A fitted model's guesses for materials that may not exist (not calculations).

melt-quenched amorphous Si$_{0.46}$Sr$_{0.32}$Al$_{0.22}$O$_{x}$N$_{y}$ (N/(N+O) = 0.23); ML-r2SCAN (remark: a learned potential made the glass); estimated E$_{g}$ (with band tails): 3.30 eV